Rough figures, taken from calculations and perturbed at random

wurtzite GaN, interstitial F beside Li substituting for Ga by approximate HSE06 (remark: Li_Ga–F_i(+1) can rearrange into a lower defect; Li_Ga–F_i(0) can rearrange into a lower defect; Li_Ga–F_i can rearrange into a lower defect) -> transition level below conduction band (+1/0) 2.79 eV
InGaZnO4 [P2/m], V_Zn-H_i pair, an ordered alloy by approximate HSE06 (remark: the host may rearrange around v_Zn–H_i(+2); a lower state of v_Zn–H_i(+2) may be missing; the host may rearrange around v_Zn–H_i(+1)) -> +2/+1 transition level relative to the CBM (downward) 2.8 eV
diamond, O on C's site by approximate HSE06 -> depth of the 0/-1 level below the CBM 1.08 eV
monoclinic HfO2, nearest-neighbour configuration of the Cu interstitial and a single N atom replacing O by approximate HSE06 -> +4/+2 level below the conduction band minimum 4.84 eV
silicon, B on Si's site next to Ga on Si's site by approximate HSE06 -> 0/-1 level below the conduction band minimum 0.66 eV
zircon-type ZrSiO4, F on O's site next to N on O's site by approximate HSE06 (remark: F_O–N_O(+5) may not be converged; the host may rearrange around F_O–N_O(+5)) -> +5/+2 thermodynamic level below the CBM 5.5 eV
α-quartz SiO2, Ga at a site normally held by Si and the Cu_i defect side by side by approximate HSE06 -> E_C − ε(+1/0) 4.55 eV
periclase (MgO), Ti occupying one Mg site in the first coordination shell of one B atom in place of a host Mg atom by approximate HSE06 (remark: B_Mg–Ti_Mg can rearrange into a lower defect) -> transition level below conduction band (+3/+2) 3.2 eV
cubic In2O3, zinc at an indium site by approximate HSE06 -> E_C − ε(0/-1) 1.67 eV